# ML estimates for possibly hypothetical materials

We ran ML-r2SCAN+U on a (11-20)-oriented InCrSnF6 surface (#156) and found that its E − E_VBM of occupied surface states is 0.206 eV.
When a (001)-oriented Sr4Zr3O10 surface (#139) is calculated with ML-r2SCAN meta-GGA, the E − E_VBM of occupied surface states is 0.221 eV.
When a (10-12)-oriented BaAg2O2 surface (#164) is calculated with ML-r2SCAN meta-GGA, the E − E_VBM of occupied surface states is 0.210 eV.
We ran ML-r2SCAN meta-GGA on a (11-1)-oriented TiO2 surface (#14) and found that its E − E_VBM of occupied surface states is 0.159 eV.
When the (11-20) surface of Mg3In(BO3)3 (R-3) is calculated with ML-r2SCAN meta-GGA, the E − E_VBM of occupied surface states is 0.78 eV.
We ran ML-r2SCAN meta-GGA on a (11-1)-oriented RbDy(CO3)2 surface (#15) and found that its E − E_VBM of occupied surface states is 0.70 eV.
When a (001)-oriented FrBF4 surface (#62) is calculated with ML-r2SCAN meta-GGA, the E − E_VBM of occupied surface states is 0.224 eV.
When a (110)-oriented Mg2SSe surface (#122) is calculated with ML-r2SCAN+rVV10, the E − E_VBM of occupied surface states is 0.167 eV.
We ran ML-r2SCAN meta-GGA on a (10-11)-oriented Tl2TcF6 surface (#164) and found that its E − E_VBM of occupied surface states is 0.195 eV.
We ran ML-r2SCAN meta-GGA on a (110)-oriented Ba3Na6Be2Fe2O11 surface (#46) and found that its E − E_VBM of occupied surface states is 0.205 eV.
When a (001)-oriented LiMnTiO4 surface (#15) is calculated with ML-r2SCAN+U, the E − E_VBM of occupied surface states is 0.252 eV.
We ran ML-r2SCAN meta-GGA on the (100) surface plane of VO(PO4) (#62) and found that its E − E_VBM of occupied surface states is 0.480 eV.
When a (100)-oriented SrSi2B2O8 surface (#2) is calculated with ML-r2SCAN meta-GGA, the E − E_VBM of occupied surface states is 0.428 eV.
When a (001)-oriented Rb2TiSe2S surface (#2) is calculated with ML-r2SCAN meta-GGA, the E − E_VBM of occupied surface states is 0.157 eV.
When a (010)-oriented ZnAlON surface (#29) is calculated with ML-r2SCAN meta-GGA, the E − E_VBM of occupied surface states is 0.232 eV.
When a (010)-oriented Rb4Sb2S5 surface (#8) is calculated with ML-r2SCAN+rVV10, the E − E_VBM of occupied surface states is 0.343 eV.
We ran ML-r2SCAN+U on a (001)-oriented Ba3FeF9 surface (#62) and found that its E − E_VBM of occupied surface states is 0.227 eV.
When a (10-1)-oriented Mg2SnSiP4 surface (#11) is calculated with ML-r2SCAN+rVV10, the E − E_VBM of occupied surface states is 0.269 eV.
We ran ML-r2SCAN meta-GGA on a (010)-oriented Sr2BeUO6 surface (#14) and found that its E − E_VBM of occupied surface states is 0.58 eV.
When a (0001)-oriented Zn2InPSe2 surface (#160) is calculated with ML-r2SCAN+rVV10, the E − E_VBM of occupied surface states is 0.475 eV.
When a (40-1)-oriented GaNbO4 surface (#12) is calculated with ML-r2SCAN meta-GGA, the E − E_VBM of occupied surface states is 0.468 eV.
We ran ML-r2SCAN meta-GGA on a (110)-oriented TlCuF3 surface (#140) and found that its E − E_VBM of occupied surface states is 0.129 eV.
We ran ML-r2SCAN meta-GGA on a (10-11)-oriented Ca3In(BO3)3 surface (#148) and found that its E − E_VBM of occupied surface states is 1.05 eV.
When the (001) surface of NiSc2O4 (P4122) is calculated with ML-r2SCAN+U, the E − E_VBM of occupied surface states is 0.372 eV.